{"compound": "In3AlAs4", "space_group": "P-43m", "system": "F on As's site, in the growth that favours it most", "method": "ML-r2SCAN+rVV10 with HSE06 band edges", "remark": "further charges may be stable", "formation energy E_f of the defect with charge -1 for a Fermi level at the top of the valence band [eV]": 3.49}
{"compound": "HfCu2S2Se", "space_group": "C2/m", "system": "substitutional N impurity at the Se site, under the most favorable growth conditions for the defect", "method": "ML-r2SCAN with HSE06 band edges", "remark": "further charges may be stable", "formation energy E_f of the defect with charge -1 for a Fermi level at the top of the valence band [eV]": 2.64}
{"compound": "Ga6Se7", "space_group": "P21/m", "system": "Ga vacancy, in the growth that favours it most", "method": "ML-r2SCAN+rVV10 with HSE06 band edges", "remark": "further charges may be stable", "formation energy E_f of the defect with charge -1 for a Fermi level at the top of the valence band [eV]": 0.10}
{"compound": "BeAg2SiSe3S", "space_group": "Cm", "system": "Se vacancy, under the most favorable growth conditions for the defect", "method": "ML-r2SCAN with HSE06 band edges", "remark": "further charges may be stable", "formation energy E_f of the defect with charge -1 for a Fermi level at the top of the valence band [eV]": 3.10}
{"compound": "SrSe2O5", "space_group": "Pbcn", "system": "Sr vacancy, in the growth that favours it most", "method": "ML-r2SCAN with HSE06 band edges", "remark": "further charges may be stable", "formation energy E_f of the defect with charge -1 for a Fermi level at the top of the valence band [eV]": 4.30}
{"compound": "RuTe2", "space_group": "Pnnm", "system": "Br on Te's site, in the growth that favours it most", "method": "ML-r2SCAN with HSE06 band edges", "remark": "further charges may be stable", "formation energy E_f of the defect with charge -1 for a Fermi level at the top of the valence band [eV]": 2.37}
{"compound": "Al2CaSb2O7", "space_group": "R32", "system": "substitutional N impurity at the O site, under the most favorable growth conditions for the defect", "method": "ML-r2SCAN with HSE06 band edges", "remark": "further charges may be stable", "formation energy E_f of the defect with charge -1 for a Fermi level at the top of the valence band [eV]": 5.51}
{"compound": "paralstonite barium calcium carbonate", "system": "substitutional Li impurity at the Ca site, under the most favorable growth conditions for the defect", "method": "ML-r2SCAN with HSE06 band edges", "remark": "further charges may be stable", "formation energy E_f of the defect with charge -1 for a Fermi level at the top of the valence band [eV]": 2.69}
{"compound": "copper magnesium vanadium oxide CuMgVO4", "space_group": "Cmcm", "system": "substitutional Ni impurity at the Cu site, under the most favorable growth conditions for the defect", "method": "ML-r2SCAN with HSE06 band edges", "remark": "further charges may be stable", "formation energy E_f of the defect with charge -1 for a Fermi level at the top of the valence band [eV]": 3.40}
{"compound": "Pb3SeS2", "space_group": "I4/mmm", "system": "S antisite on the Pb site, under the most favorable growth conditions for the defect", "method": "ML-r2SCAN with HSE06 band edges", "remark": "further charges may be stable", "formation energy E_f of the defect with charge -1 for a Fermi level at the top of the valence band [eV]": 1.97}
{"compound": "magnesium zirconium nitride MgZrN2", "space_group": "I41/amd", "system": "substitutional Al impurity at the Zr site, under the most favorable growth conditions for the defect", "method": "ML-r2SCAN with HSE06 band edges", "remark": "further charges may be stable", "formation energy E_f of the defect with charge -1 for a Fermi level at the top of the valence band [eV]": 2.77}
{"compound": "Sn2CaTeO8", "space_group": "Cmmm", "system": "Sn vacancy, under the most favorable growth conditions for the defect", "method": "ML-r2SCAN with HSE06 band edges", "remark": "further charges may be stable", "formation energy E_f of the defect with charge -1 for a Fermi level at the top of the valence band [eV]": 9.50}
{"compound": "YVO4", "space_group": "I41/a", "system": "N on O's site, in the growth that favours it most", "method": "ML-r2SCAN with HSE06 band edges", "remark": "further charges may be stable", "formation energy E_f of the defect with charge -1 for a Fermi level at the top of the valence band [eV]": 5.17}
{"compound": "sodium barium niobium selenide NaBaNbSe4", "space_group": "P21/m", "system": "Se antisite on the Nb site, under the most favorable growth conditions for the defect", "method": "ML-r2SCAN+rVV10 with HSE06 band edges", "remark": "further charges may be stable", "formation energy E_f of the defect with charge -1 for a Fermi level at the top of the valence band [eV]": 2.45}
{"compound": "Zn2GeSiAs4", "space_group": "I-4", "system": "Ge antisite on the Zn site, under the most favorable growth conditions for the defect", "method": "ML-r2SCAN+rVV10 with HSE06 band edges", "remark": "further charges may be stable", "formation energy E_f of the defect with charge -1 for a Fermi level at the top of the valence band [eV]": 3.50}
{"compound": "Ga6Sr2BaSi6O24", "space_group": "C2/c", "system": "interstitial H, under the most favorable growth conditions for the defect", "method": "ML-r2SCAN with HSE06 band edges", "remark": "further charges may be stable", "formation energy E_f of the defect with charge -1 for a Fermi level at the top of the valence band [eV]": 6.54}
{"compound": "aluminum indium gallium antimonide Al2InGa3Sb6", "space_group": "R3m", "system": "Sb antisite on the Ga site, under the most favorable growth conditions for the defect", "method": "ML-r2SCAN+rVV10 with HSE06 band edges", "remark": "further charges may be stable", "formation energy E_f of the defect with charge -1 for a Fermi level at the top of the valence band [eV]": 2.77}
{"compound": "thulium yttrium oxide Tm3YO6", "space_group": "R-3", "system": "Y interstitial, under the most favorable growth conditions for the defect", "method": "ML-r2SCAN with HSE06 band edges", "remark": "further charges may be stable", "formation energy E_f of the defect with charge -1 for a Fermi level at the top of the valence band [eV]": 9.91}
{"compound": "SrGa2Ge2O8", "space_group": "P21/c", "system": "F on O's site, in the growth that favours it most", "method": "ML-r2SCAN with HSE06 band edges", "remark": "further charges may be stable", "formation energy E_f of the defect with charge -1 for a Fermi level at the top of the valence band [eV]": 5.66}
{"compound": "germanium diselenide (GeSe2)", "space_group": "Fdd2", "system": "substitutional As impurity at the Ge site, under the most favorable growth conditions for the defect", "method": "ML-r2SCAN+rVV10 with HSE06 band edges", "remark": "further charges may be stable", "formation energy E_f of the defect with charge -1 for a Fermi level at the top of the valence band [eV]": 2.36}
{"compound": "Cs2Sb2(SO3)3F2", "space_group": "Cm", "system": "Si on Sb's site, in the growth that favours it most", "method": "ML-r2SCAN with HSE06 band edges", "remark": "further charges may be stable", "formation energy E_f of the defect with charge -1 for a Fermi level at the top of the valence band [eV]": 5.97}
{"compound": "francium rubidium sulfide FrRbS", "space_group": "Pnma", "system": "Fr antisite on the S site, under the most favorable growth conditions for the defect", "method": "ML-r2SCAN with HSE06 band edges", "remark": "further charges may be stable", "formation energy E_f of the defect with charge -1 for a Fermi level at the top of the valence band [eV]": 5.06}
{"compound": "strontium thallium sulfide SrTl2S2", "space_group": "I41/amd", "system": "Tl antisite on the Sr site, under the most favorable growth conditions for the defect", "method": "ML-r2SCAN+rVV10 with HSE06 band edges", "remark": "further charges may be stable", "formation energy E_f of the defect with charge -1 for a Fermi level at the top of the valence band [eV]": 0.91}
{"compound": "ZnAg2SiTe4", "space_group": "I-4", "system": "interstitial H, under the most favorable growth conditions for the defect", "method": "ML-r2SCAN+rVV10 with HSE06 band edges", "remark": "further charges may be stable", "formation energy E_f of the defect with charge -1 for a Fermi level at the top of the valence band [eV]": 2.31}
{"compound": "Ir2S3", "space_group": "Pbcn", "system": "N on S's site, in the growth that favours it most", "method": "ML-r2SCAN with HSE06 band edges", "remark": "further charges may be stable", "formation energy E_f of the defect with charge -1 for a Fermi level at the top of the valence band [eV]": 3.77}
{"compound": "BaAl(BO3)F2", "space_group": "P-62c", "system": "interstitial H, in the growth that favours it most", "method": "ML-r2SCAN with HSE06 band edges", "remark": "further charges may be stable", "formation energy E_f of the defect with charge -1 for a Fermi level at the top of the valence band [eV]": 7.73}
{"compound": "LaB3O6", "space_group": "C2/c", "system": "Cu on B's site, in the growth that favours it most", "method": "ML-r2SCAN with HSE06 band edges", "remark": "further charges may be stable", "formation energy E_f of the defect with charge -1 for a Fermi level at the top of the valence band [eV]": 4.31}
{"compound": "AgCuZnSnTe4", "space_group": "I-4", "system": "interstitial H, in the growth that favours it most", "method": "ML-r2SCAN+rVV10 with HSE06 band edges", "remark": "further charges may be stable", "formation energy E_f of the defect with charge -1 for a Fermi level at the top of the valence band [eV]": 2.34}
{"compound": "HgAg2SiS4", "space_group": "Pmn21", "system": "S vacancy, under the most favorable growth conditions for the defect", "method": "ML-r2SCAN with HSE06 band edges", "remark": "further charges may be stable", "formation energy E_f of the defect with charge -1 for a Fermi level at the top of the valence band [eV]": 2.70}
{"compound": "Cs7SbTe2", "space_group": "Immm", "system": "N on Te's site, in the growth that favours it most", "method": "ML-r2SCAN+rVV10 with HSE06 band edges", "remark": "further charges may be stable", "formation energy E_f of the defect with charge -1 for a Fermi level at the top of the valence band [eV]": 4.14}
{"compound": "ZnCu2GeSe2S2", "space_group": "Pmn21", "system": "substitutional O impurity at the S site, under the most favorable growth conditions for the defect", "method": "ML-r2SCAN with HSE06 band edges", "remark": "further charges may be stable", "formation energy E_f of the defect with charge -1 for a Fermi level at the top of the valence band [eV]": 2.71}
{"compound": "sodium samarium selenide NaSmSe2", "space_group": "R-3m", "system": "substitutional Sr impurity at the Sm site, under the most favorable growth conditions for the defect", "method": "ML-r2SCAN+rVV10 with HSE06 band edges", "remark": "further charges may be stable", "formation energy E_f of the defect with charge -1 for a Fermi level at the top of the valence band [eV]": 1.33}